These calculated values have been blurred a little, so none is exact.

For a complex of the O vacancy and the H interstitial in rutile (TiO₂) (remark: sensitive to the host's soft mode; the atom fills the vacancy), we find the approximate HSE06 association energy (neutral defects, isolated defects minus complex) to be about 0.59 eV.
What does approximate HSE06 give for the association energy (neutral defects, isolated defects minus complex) of a complex of O substituting for C and P substituting for C in 4H-SiC (P6₃mc)? about 1.32 eV.
The approximate HSE06 functional places the association energy (neutral defects, isolated defects minus complex) for a complex of Cd substituting for Ga and the H interstitial in wurtzite GaN (P6₃mc) at 4.3 eV.
We report the approximate HSE06 association energy (neutral defects, isolated defects minus complex) for a complex of Ga substituting for Zn and the O vacancy in wurtzite ZnO as about -0.6 eV.
Approximate HSE06 predicts the association energy (neutral defects, isolated defects minus complex) for a complex of Au at a substitutional site and S at a substitutional site in diamond cubic Si (Fd3̄m) to be 2.03 eV.
For the association energy (neutral defects, isolated defects minus complex) for a complex of Al substituting for Hf and Si substituting for Hf in ordered Hf₀.₅Zr₀.₅O₂ (Pc, atomically ordered alloy), the approximate HSE06 value is about 0.53 eV.
[approximate HSE06] The association energy (neutral defects, isolated defects minus complex) for a complex of N substituting for O and the H interstitial in alpha-quartz SiO₂ is 5.02 eV.
Within approximate HSE06, the association energy (neutral defects, isolated defects minus complex) for Zn on Ga's site next to a vacancy of In in CuAu-I ordered InGaAs2 (P-4m2, an ordered alloy) (remark: Zn_Ga–v_In(0) can rearrange into a lower defect; the host may rearrange around Zn_Ga–v_In(0); v_In can rearrange into a lower defect) comes to 0.95 eV.
Property: association energy (neutral defects, isolated defects minus complex); system: B on Ge's site next to N on Ge's site in diamond-cubic Ge (Fd-3m); approximate HSE06 value: about 0.0 eV.
Checked the approximate HSE06 association energy (neutral defects, isolated defects minus complex) for a complex of N at a substitutional site and N at a substitutional site in cubic diamond (C) and got 4.26 eV.
The value we adopt for the approximate HSE06 association energy (neutral defects, isolated defects minus complex) of a complex of Si substituting for Ga and the Ga vacancy in hexagonal GaN is 2.71 eV.
The approximate HSE06 result for the association energy (neutral defects, isolated defects minus complex) of a complex of Zr substituting for Sc and the Sc vacancy in bixbyite Sc₂O₃ is about 3.4 eV.
Checked the approximate HSE06 association energy (neutral defects, isolated defects minus complex) for a complex of C substituting for O and W substituting for Hf in ordered Hf₀.₅Zr₀.₅O₂ (Pc, atomically ordered alloy) and got about 3.4 eV.
The value we adopt for the approximate HSE06 association energy (neutral defects, isolated defects minus complex) of a complex of the H interstitial and the H interstitial in bixbyite In₂O₃ is -0.73 eV.
Our approximate HSE06 estimate of the association energy (neutral defects, isolated defects minus complex) for a complex of In at a substitutional site and Pt at a substitutional site in c-Si is about 1.8 eV.
Checked the approximate HSE06 association energy (neutral defects, isolated defects minus complex) for a complex of Hf substituting for Al and Sr substituting for La in rhombohedral LaAlO₃ (R3̄c) and got about 5.6 eV.
With the approximate HSE06 functional, the association energy (neutral defects, isolated defects minus complex) for a complex of Cd substituting for Ga and Fe substituting for Ga in α-GaN works out to 0.67 eV.
